Estimates for ideal, clean interfaces

At the estimated r2SCAN+rVV10 level, Fm-3m LaTe(100) on R-3m Th3N4(0001) (remark: this method failed a lab check: work of separation) shows an interface separation energy of 1.28 J/m^2. At the estimated r2SCAN+rVV10 level, Fm-3m Pt(111) on Fm-3m HoAs(100) shows an interface separation energy of 2.91 J/m^2. According to estimated r2SCAN+rVV10, P63/mmc Nb2AlC(0001) on P4/mmm BaNb7O9(001) has an interface separation energy of 2.25 J/m^2. According to estimated r2SCAN+rVV10, Cr (110) [Im3̄m] on a W₂B (211) [I4/mcm] substrate has an interface separation energy of 4.83 J/m^2. At the estimated r2SCAN+rVV10 level, a CuZn (110) coating on Mo-terminated rhombohedral MoB2-structured MoB₂ (0001) (remark: this method has passed no lab check, and failed one on pairs that react) shows a work of interfacial separation per unit area of 3.91 J/m^2. At the estimated r2SCAN+rVV10 level, I-42d CuAlS2(110) on F-43m HoNiSb(110) shows an interface separation energy of 1.2 J/m^2. According to estimated r2SCAN+rVV10, Ir(111) on Ga2O3(100) (β-gallia structure) (remark: this method failed a lab check: a work of adhesion's change between two substrates) has a work of interfacial separation per unit area of 0.9 J/m^2. According to estimated r2SCAN+rVV10, Ta (110) [Im3̄m] on a LaMg (110) [Pm3̄m] substrate has an interface separation energy of 2.61 J/m^2. According to estimated r2SCAN+rVV10, TiRu (100) [Pm3̄m] on a Ta (110) [Im3̄m] substrate has an interface separation energy of 5.26 J/m^2. At the estimated r2SCAN+rVV10 level, TaMoN (001) [P4/nmm] on a NbSb₂ (001) [C2/m] substrate shows an interface separation energy of 1.98 J/m^2. At the estimated r2SCAN+rVV10 level, P63/mmc Ti2AlN(0001) on P63/mmc K3Sb(0001) (remark: this method failed a lab check: work of separation) shows an interface separation energy of 0.84 J/m^2. At the estimated r2SCAN+rVV10 level, CoSi₂ (110) [Fm3̄m] on a Cr₃C₂ (001) [Pnma] substrate shows an interface separation energy of 4.19 J/m^2.